These calculated values have been blurred a little, so none is exact.

With approximate r²SCAN (VASP, relaxed), the ΔSBH for electrons for C for Si in the film (site 11, with 7 Ti and 2 Si as neighbours) at a contact of amorphous Ti0.50Si0.50 on Si, sample 17 is about 0.0 eV.
The peak energy of the highest guest-atom jump that approximate DFT (r2SCAN) assigns to Ag migration by the vacancy mechanism in NiSi (Pnma, orthorhombic, on Ni's site, paired with a vacancy of Ni) is 1.35 eV.
The table lists the approximate hybrid DFT (HSE06) energy of an interstitial in bulk GaAs relative to the main interface site for interstitial H at the In$_{0.25}$Ga$_{0.75}$As/GaAs(001) interface (incorporated dose: 1.56x10^14 at/cm2) as about 0.11 eV.
Approximate DFT (r2SCAN) predicts the E(-/0) - E$_{VBM}$ for the complex formed by Ti substituting for Al and O substituting for N in AlN to be 5.0 eV.
At the approximate r²SCAN+rVV10 with HSE06 band edges level, the barrier height for holes going from Pb$_{2}$ZrTiO$_{6}$ to As$_{2}$Se$_{3}$ for I4mm Pb2ZrTiO6(110) [perovskite (100)] on P21/c As2Se3(010) is about -0.1 eV.
The approximate HSE06 (Ansatz, on a learned potential's structure, coarse mesh) value of the mean segregation energy ΔE$_{seg}$ per point defect for a Σ11(332) grain boundary in Mo with O for its roomy atom and S for its tight atom is -1.68 eV.
When the complex formed by the Al vacancy and O substituting for N in AlN (remark: v_Al can rearrange into a lower defect) is treated with approximate DFT (r2SCAN), the complex binding energy for (O$_{N}$–V$_{Al}$)$^{2-}$ from O$_{N}^{+}$ + V$_{Al}^{3-}$ (positive means attraction) is about 2.93 eV.
Question: For the complex formed by W substituting for Hf and C substituting for O in HfO$_{4}$Zr (Pc, monoclinic, ordered alloy structure), what is the metastable E(3-/2-) - E$_{VBM}$ in approximate hybrid DFT (HSE06)? Answer: about 5.48 eV.
